Note: every value here is a machine-learned estimate of the named method's result; none was calculated or measured. Some random noise has been added.

In this work, the pair binding energy (energy of the isolated neutral defects minus that of the neutral pair) for Br occupying one Si site and the Be-on-Si substitution on neighbouring sites in SiGe, ordered as zinc blende (the real alloy is random) at the ML-estimated HSE06 level is 1.70 eV.
The short answer is that the ML-estimated HSE06 trap binding energy (last interstitial only, all species neutral, positive if trapped) for the Cl interstitial bound to the vacancy-dopant cluster Sb4V in Si (Fd-3m) is 1.0 eV.
According to ML-estimated r2SCAN, the relaxed separation work for the Co(0001)-on-ζ-Fe2N-type Mo2C(101) interface carrying H at a dose of 1.2e15 cm^-2 (remark: not checked against measurements) equals about 2.7 J/m2.
The minimum segregation energy (interface minus semiconductor interior, at the most favourable site) that ML-estimated r2SCAN assigns to the Rh2Si/Si(111) heterointerface hosting Ag at an interstitial site (remark: an idealized interface) is about -2.8 eV.
